* non-crystalline 51.5Al2O3·28.8SiO2·19.7TiO2: an ML model of a learned potential density 2.90 g/cm³
* non-crystalline 38.5La2O3·51.9SiO2·9.6Al2O3: an ML model of a learned potential density 4.73 g/cm³
* non-crystalline Si0.48Mg0.35Sr0.17O1.309N0.114: an ML model of a learned potential density 3.05 g/cm³
* non-crystalline 35.6Y2O3·33.9Al2O3·30.5SiO2: an ML model of a learned potential density 3.88 g/cm³